Surrogate-model predictions

compound; method; remark; work of separation [J/m²]
cubic LaSe(100) grown on rhombohedral NaYS₂(101̄4); estimated r2SCAN+rVV10; this method failed a lab check: work of separation; 0.6